Machine-learning estimates, not calculations

When Ga2AsP (112) [zincblende (110)] with an AlAs (110) overlayer is calculated with ML-r2SCAN+rVV10, the W_sep is 1.98 J m⁻². When Pmmn RuB2(001) on P42/mnm TiO2(101) is calculated with ML-r2SCAN+rVV10 (remark: this method failed a lab check: work of separation), the W_sep is 2.15 J m⁻². When tetragonal YSi2 (001) with a Fe3O4 (100) overlayer is calculated with ML-r2SCAN+rVV10, the W_sep is 1.48 J m⁻². When CsS (010) with a ScPt (110) overlayer is calculated with ML-r2SCAN+rVV10 (remark: this method failed a lab check: work of separation), the W_sep is 1.23 J m⁻².